Task: estimate the ML-HSE06 result for the (110) surface of Sr2Ce3ZrGa2O13 (Pm-3m) (from the bulk band edges).
Answer: IP 7.2 eV

Q: What does ML-HSE06 give for the tetragonal NaCd2AlTe4(1 0 2) surface (No. 121) (from the bulk band edges)?
A: The IP is 5.8 eV.

Q: What does ML-r²SCAN+rVV10 give for the orthorhombic ordered MgTe0.5Se0.5(0 0 1) surface (No. 59) (from the bulk band edges)?
A: The IP is 5.2 eV.

Task: estimate the ML-HSE06 result for the tetragonal CuPdF4(1 1 2) surface (No. 140) (from the bulk band edges).
Answer: IP 8.1 eV

Task: estimate the ML-HSE06 result for the orthorhombic Ca3AlSb3(0 0 1) surface (No. 64) (from the bulk band edges).
Answer: IP 3.9 eV

Q: What does ML-HSE06 give for the tetragonal AgZn2InTe4(1 0 2) surface (No. 121) (from the bulk band edges)?
A: The IP is 5.5 eV.

Q: What does ML-r2SCAN give for the hexagonal InN(10-10) surface (No. 186) (from the bulk band edges)?
A: The IP is 5.3 eV.

Q: What does ML-HSE06 give for the (201) surface of C16H14CaN2O4 (C2/c) (from the bulk band edges)?
A: The IP is 6.3 eV.